Task: estimate the ML-r2SCAN+rVV10 result for the calcium hafnium chloride CaHfCl₆ (C2/m).
Answer: formation energy -2.41 eV per atom

Task: estimate the ML-r2SCAN+rVV10 with HSE06 band edges result for Fm-3m Pb(110) on P-4m2 InGaP₂(001) [zincblende (100)] (remark: this method failed a lab check).
Answer: electron barrier 1.11 eV

Task: estimate the ML-r²SCAN result for Cs₄Li₄Ga₃Cu₂S₉ (I4/mmm).
Answer: predicted band gap 0.39 eV

Q: What does ML-r²SCAN give for the cobalt–gallium anti-site defect pair in gallium cobalt oxide GaCo₃O₆ (R-3) (charge: 0)?
A: The energy to exchange two nearby atoms is 0.75 eV.

Task: estimate the ML-r²SCAN result for the nickel–tantalum anti-site defect pair in intermetallic TaNi₇ (P2₁/m) (charge: 0).
Answer: energy to exchange two nearby atoms 0.80 eV

Q: What does ML-r2SCAN+rVV10 with HSE06 band edges give for 1L-MoSSe (Se side down) contacted by Pb(100) (remark: this method failed a lab check)?
A: The electron barrier is 0.64 eV.

Task: estimate the ML-r2SCAN+rVV10 result for Au(111) on KBr(001) (rock salt structure) (remark: this method failed a lab check).
Answer: work of separation 0.42 J/m²

Task: estimate the ML-r2SCAN+rVV10 result for Im-3m V(110) on P42/mnm MgF2(100) (remark: this method failed a lab check).
Answer: work of separation 0.94 J/m²